A fitted model's guesses for real and hypothetical materials (not first-principles results):

The (13-41) facet of Sc₇Se₅S₂ (space group R3m) was studied in ML-BEEF-vdW, on RPBE's structures, where its adsorption energy of H by BEEF-vdW equals -0.76 eV.
Within ML-RPBE, the (010) facet of ordered YGe₀.₅Si₀.₅ (space group Cmcm) is found to have an adsorption energy of OH by RPBE of -1.63 eV.
The (001) facet of La₃W₂Bi₃ (space group Cmcm) was studied in ML-BEEF-vdW, on RPBE's structures, where its adsorption energy of H by BEEF-vdW equals -0.66 eV.
Within an ML model of the study of adsorption in HSE06 (starting from r2SCAN's structures), the (105) surface of Ni3CuSn4 (space group I4/mmm) is found to have an adsorption energy of H by HSE06 of -0.28 eV.
Within ML-r2SCAN, the (001) facet of Nb₃Bi₄ (space group C2/m) is found to have an adsorption energy of N by r2SCAN of -0.90 eV.
Within ML-RPBE, the (110) surface of TcAs2 (space group Pnnm) is found to have an adsorption energy of OH by RPBE of 0.28 eV.
The (010) facet of Hf₄CoCu₃ (space group Pmm2) was studied in an ML model of the study of adsorption in HSE06+D4 (starting from r2SCAN+rVV10's structures), where its adsorption energy of CO by HSE06+D4 equals -2.68 eV.
Within ML-RPBE, the (061) facet of RhPd₅In₆ (space group Cmmm) is found to have an adsorption energy of S by RPBE of -0.66 eV.
Within ML-RPBE, the (10-1) surface of La4GdSi3SnIr2 (space group P21/m) is found to have an adsorption energy of CO by RPBE of -1.67 eV.
The (110) surface of ScIn (space group Pm-3m) was studied in ML-RPBE, where its adsorption energy of N by RPBE equals -1.55 eV.
The (01-1) surface of Y4AuPTe2 (space group P1) was studied in an ML model of the study of adsorption in HSE06 (starting from r2SCAN+rVV10's structures), where its adsorption energy of C by HSE06 equals 2.59 eV.
Within ML-r2SCAN, the (112) facet of Ac₄As₃Se (space group I4/mmm) is found to have an adsorption energy of H by r2SCAN of 0.14 eV.
Within an ML model of the study of adsorption in HSE06+D4 (starting from r2SCAN's structures), the (110) facet of Sc₆Al₂₃ (space group Fm-3m) is found to have an adsorption energy of H by HSE06+D4 of -0.91 eV.
The (001) surface of Y2CaO (space group P4/nmm) was studied in ML-RPBE, where its adsorption energy of N by RPBE equals -2.13 eV.
Within an ML model of the study of adsorption in HSE06+D4 (starting from r2SCAN's structures), the (112) facet of ordered Ca₁.₅Sr₃.₅Ag₂ (space group C2/m) is found to have an adsorption energy of N by HSE06+D4 of -1.37 eV.
The (111) facet of K₂SiCl₆ (space group Fm-3m) was studied in ML-RPBE, where its adsorption energy of H2O by RPBE equals -0.34 eV.
The (11-20) facet of TmZnAlGe₂ (space group P3m1) was studied in ML-RPBE, where its adsorption energy of H by RPBE equals -0.19 eV.
Within an ML model of the study of adsorption in HSE06+D4 (starting from r2SCAN's structures), the (0001) facet of Ca₁₂Zn₇In₂ (space group P-3) is found to have an adsorption energy of OH by HSE06+D4 of -2.24 eV.
The (150) facet of TaCrB₃ (space group Cmcm) was studied in ML-RPBE, where its adsorption energy of H by RPBE equals -0.53 eV.
Within an ML model of the study of adsorption in HSE06 (starting from r2SCAN's structures), the (100) facet of AgCuBeSiS₄ (space group Pna2₁) is found to have an adsorption energy of CO by HSE06 of -0.52 eV.
Within ML-RPBE, the (001) facet of CdBeBr₄ (space group P-42c) is found to have an adsorption energy of CO by RPBE of -0.11 eV.
The (100) facet of Ca₆Ga₇Zn₁₆ (space group I-43d) was studied in ML-RPBE, where its adsorption energy of O by RPBE equals -1.61 eV.
The (011) facet of ordered Ga₀.₅In₀.₅ (space group Pnma) was studied in ML-RPBE, where its adsorption energy of H by RPBE equals 0.43 eV.
The (100) facet of Sr₃Y₂Si₃ (space group P4/mbm) was studied in an ML model of the study of adsorption in HSE06 (starting from r2SCAN's structures), where its adsorption energy of S by HSE06 equals -3.41 eV.